Rough figures, taken from calculations and perturbed at random

| formula | symmetry | case | method | remark | result |
|---|---|---|---|---|---|
| diamond cubic Si | Fd-3m | complex of Bi substituting for Si and S at a Si site | approximate HSE06 | - | binding energy (positive if they attract) (Bi_Si(+1) + S_Si(0) → Bi_Si–S_Si(+1)) 1.43 eV |
| wurtzite AlN | P63mc | Ca on Al's site next to Zr on Al's site | approximate HSE06 | - | E(+2/+1) − E_VBM 0.2 eV |
| wurtzite GaN | - | complex of F occupying one N site and C at a site normally held by N at nearest-neighbour separation | approximate HSE06 | - | binding energy of the -1 complex 0.4 eV |
| HfZrO4 | Pc | 1NN complex of the Mg-on-Hf substitution with a single Sr atom replacing Hf, an ordered alloy | approximate HSE06 | - | binding energy of the complex formed via Mg_Hf(-2) + Sr_Hf(-2) → Mg_Hf–Sr_Hf(-4) -0.35 eV |
| monoclinic ZrO2 | - | Al_Zr-Ga_Zr complex | approximate HSE06 | - | E_B (neutral) 1.66 eV |
| HfO2 | - | Ti_i [+2], monoclinic | approximate HSE06 | If the spin changes on the way, to 2 unpaired electrons, the barrier in r2SCAN could be as low as 2.66 eV; If the spin changes on the way, to 2 unpaired electrons, the barrier in HSE06 could be as low as 2.61 eV | hopping barrier for long-range diffusion (along [1 0 1]) 2.55 eV |
| crystalline InGaZnO4, with Ga and Zn ordered in rows | - | Sn_Ga substitutional defect and a vacancy left by a missing O atom on neighbouring sites | approximate HSE06 | - | thermodynamic charge transition level (+3/+1) from the valence band 1.53 eV |
| SiC | P63mc | migration of interstitial Cu, 4H, charge +1 | approximate HSE06 | - | migration energy (in all three dimensions) 1.56 eV |
| β-Ga2O3 | C2/m | complex of nitrogen substituting for oxygen and a gallium vacancy | approximate HSE06 | N_O–v_Ga(-4) may not be converged; N_O–v_Ga can rearrange into a lower defect; v_Ga can rearrange into a lower defect | pair binding energy (N_O(-1) + v_Ga(-3) → N_O–v_Ga(-4)) -1.2 eV |
| 2H-WSe2 | - | N_Se substitutional defect immediately neighbouring Nb substituting for W | approximate HSE06 | - | energy of the 0/-1 transition below the conduction band bottom 1.13 eV |
| rutile SnO2 | - | H at an interstitial site immediately neighbouring the Sn vacancy | approximate HSE06 | v_Sn–H_i(+1) can rearrange into a lower defect; the host may rearrange around v_Sn–H_i(+1); v_Sn–H_i can rearrange into a lower defect; v_Sn(0) can rearrange into a lower defect; the host may rearrange around v_Sn(0); v_Sn can rearrange into a lower defect | fixed-charge binding energy for v_Sn(0) + H_i(+1) → v_Sn–H_i(+1) 2.31 eV |
| hexagonal BN | - | B on N's site next to C on N's site | approximate HSE06 | - | position of the -1/-2 level above the VBM 4.65 eV |
| bixbyite Sc2O3 | - | Al on Sc's site next to a vacancy of O | approximate HSE06 | - | thermodynamic +1/0 level above the valence band 4.55 eV |
| hafnon, HfSiO4 | - | H_int with charge +1 | approximate HSE06 | - | migration barrier (along [0 0 1]) 0.34 eV |
| θ-Al2O3 | C2/m | N-on-O substitution directly beside substitutional F on the O site | approximate HSE06 | - | neutral complex dissociation energy 4.65 eV |
| zinc-blende InP | F-43m | 1NN complex of C on the P sublattice with the S-on-P substitution | approximate HSE06 | - | binding energy associated with C_P(-1) + S_P(+1) → C_P–S_P(0) -0.22 eV |
| ZnSe | - | +1 state of interstitially diffusing Ag, zinc-blende | approximate HSE06 | - | migration enthalpy (in all three dimensions) 0.74 eV |
| bixbyite In2O3 | Ia-3 | complex of Ga in place of one In atom and a vacant In site | approximate HSE06 | Ga_In–v_In(+2) can rearrange into a lower defect; the host may rearrange around Ga_In–v_In(+2); the host may rearrange around Ga_In–v_In(+1) | +2/+1 ionization level above the VBM 0.57 eV |
| cubic Y2O3 | Ia-3 | N on the O sublattice adjacent to interstitial H | approximate HSE06 | - | binding energy (positive if they attract) (N_O(+2) + H_i(+1) → N_O–H_i(+3)) -0.13 eV |